Machine-learning estimates, not calculations

At the ML-estimated DFT-HSE06 level, In on Sn's site next to Mo on Sn's site in rutile SnO2 (space group P42/mnm) shows a binding energy (positive if they attract) (Fermi level at the conduction band's bottom) of 0.46 eV. According to ML-estimated DFT-HSE06, the Cd-Br pair (Cd_{Si}–Br_{O}) in alpha-quartz SiO2 has a binding energy (positive if they attract) (Fermi level at mid-gap) of 3.28 eV. According to ML-DFT-HSE06, the N-Fe pair (N_{O}–Fe_{Al}) in theta-Al2O3 has a binding energy (positive if they attract) (Fe_Al(0) + N_O(0) → Fe_Al–N_O(0)) of 0.6 eV. At the ML-predicted DFT-HSE06 level, the Ni-K pair (Ni_{i}–K_{i}) in GaSb shows a binding energy (positive if they attract) (Fermi level at the conduction band's bottom) of 0.04 eV. At the ML-DFT-HSE06 level, N on O's site next to interstitial Cr in monoclinic HfO2 (space group P21/c) shows a binding energy (positive if they attract) (N_O(0) + Cr_i(+3) → N_O–Cr_i(+3)) of 1.6 eV. According to ML-predicted DFT-HSE06, Br on O's site next to Cl on O's site in rutile GeO2 (space group P42/mnm) has a binding energy (positive if they attract) (between neutral defects) of -0.1 eV. According to ML-DFT-HSE06, the Re-Mg pair (Re_{Ga}–Mg_{Ga}) in ZnGaInO4 (space group P2/m) (ordered alloy structure) has a binding energy (positive if they attract) (between neutral defects) of 2.96 eV. At the ML-DFT-HSE06 level, Cl on N's site next to Sr on B's site in BN (space group F-43m) shows a binding energy (positive if they attract) (Cl_N(0) + Sr_B(-1) → Cl_N–Sr_B(-1)) of 1.4 eV. According to ML-DFT-HSE06, the Zr-Na pair (Zr_{Al}–Na_{Al}) in AlN has a binding energy (positive if they attract) (between neutral defects) of 4.23 eV. At the ML-estimated DFT-HSE06 level, the Ti-Cl pair (Ti_{W}–Cl_{Se}) in 2H-WSe2 shows a binding energy (positive if they attract) (Cl_Se(+1) + Ti_W(-1) → Cl_Se–Ti_W(0)) of 1 eV. At the ML-DFT-HSE06 level, the Zn-Cl pair (Zn_{i}–Cl_{O}) in ZnO shows a binding energy (positive if they attract) (Cl_O(+1) + Zn_i(+2) + 2 e⁻ → Cl_O–Zn_i(+1)) of -0.62 eV. According to surrogate DFT-HSE06, the Na-Ba pair (Na_{Ga}–Ba_{Ga}) in GaN has a binding energy (positive if they attract) (Ba_Ga(+1) + Na_Ga(0) → Ba_Ga–Na_Ga(+1)) of 1.56 eV. According to estimated DFT-HSE06, the Be-Na pair (Be_{i}–Na_{Zn}) in zinc blende ZnS (space group F-43m) has a binding energy (positive if they attract) (Fermi level at the valence band's top) of 1.38 eV. At the ML-predicted DFT-HSE06 level, the Mg-Hf pair (Mg_{Be}–Hf_{Be}) in α-BeO shows a binding energy (positive if they attract) (Fermi level at mid-gap) of 0.07 eV. At the ML-predicted DFT-HSE06 level, F on O's site next to interstitial N in MgO (space group Fm-3m) shows a binding energy (positive if they attract) (F_O(+1) + N_i(+2) → F_O–N_i(+3)) of -0.72 eV. At the ML-estimated DFT-HSE06 level, the K-As pair (K_{Zr}–As_{O}) in monoclinic ZrO2 shows a binding energy (positive if they attract) (As_O(+1) + K_Zr(-3) → As_O–K_Zr(-2)) of 1.59 eV.